Surrogate-model predictions

| formula | theory | remark | result |
|---|---|---|---|
| cubic Laves phase YPt2(111) grown on monoclinic Pt3Si(11-1) | ML-predicted r²SCAN+rVV10 | - | ideal work of separation (W_sep) 4.24 J/m2 |
| α-Al(111) grown on hexagonal HfB2(10-11) | ML-predicted r²SCAN+rVV10 | - | ideal work of separation (W_sep) 2.63 J/m2 |
| cubic Ni3Ge(110) grown on trigonal ZrTe2(0001) | ML-predicted r²SCAN+rVV10 | - | ideal work of separation (W_sep) 1.81 J/m2 |
| Cmcm Pd3Te2(010) on P4/mbm Hf3Ge2(111) | ML-predicted r²SCAN+rVV10 | - | ideal work of separation (W_sep) 2.97 J/m2 |
| hexagonal TaB2(10-11) grown on tetragonal YSi2(001) | ML-predicted r²SCAN+rVV10 | - | ideal work of separation (W_sep) 2.47 J/m2 |
| cubic Pd3Sn(100) grown on face-centered cubic Ag(100) | ML-predicted r²SCAN+rVV10 | - | ideal work of separation (W_sep) 3.38 J/m2 |
| cubic Cu3TaSe4(110) grown on tetragonal SnO(001) | ML-predicted r²SCAN+rVV10 | - | ideal work of separation (W_sep) 0.55 J/m2 |
| L12 VIr3(110) grown on orthorhombic Si2N2O(100) | ML-predicted r²SCAN+rVV10 | this method failed a lab check: work of separation | ideal work of separation (W_sep) 3.35 J/m2 |
| O-terminated delafossite-structured PdCoO2(0001) with a Pd(111) overlayer | ML-predicted r²SCAN+rVV10 | this method has passed no lab check, and failed one on pairs that react | separation work 2.92 J/m2 |
| cubic GaAs(110) grown on orthorhombic CaNb2O4(100) | ML-predicted r²SCAN+rVV10 | - | ideal work of separation (W_sep) 0.96 J/m2 |
| γ′-Cu3Al(100) grown on cubic RuAl(110) | ML-predicted r²SCAN+rVV10 | - | ideal work of separation (W_sep) 3.74 J/m2 |
| Fm-3m Rh2P(111) on I4/mcm Zr2Si(001) | ML-predicted r²SCAN+rVV10 | - | ideal work of separation (W_sep) 4.12 J/m2 |
| La(111) on MoB(110) (α-MoB structure) | ML-predicted r²SCAN+rVV10 | this method has passed no lab check, and failed one on pairs that react | separation work 3.06 J/m2 |
| tetragonal Nb3Si2(110) grown on trigonal PtS2(0001) | ML-predicted r²SCAN+rVV10 | this method failed a lab check: work of separation | ideal work of separation (W_sep) 2.45 J/m2 |
| ζ-Fe2N-structured V2C(110) with a Pt(001) overlayer | ML-predicted r²SCAN+rVV10 | this method has passed no lab check, and failed one on pairs that react | separation work 5.3 J/m2 |
| hexagonal Pd2Si(10-10) grown on C15 PrMg2(110) | ML-predicted r²SCAN+rVV10 | - | ideal work of separation (W_sep) 2.99 J/m2 |